Surrogate-model predictions

With ML-r2SCAN+rVV10, we obtain for TiTe2(0001) [P-3m1] deposited on Ir(100) [Fm-3m] a work of separation per unit area of 1.89 J m⁻².